Rough figures, taken from calculations and perturbed at random

| compound | case | functional | migration enthalpy (along [0 1 0]) [eV] |
|---|---|---|---|
| Al2O3 | Cl interstitial carrying total charge +1, θ-phase | approximate r2SCAN | 0.17 |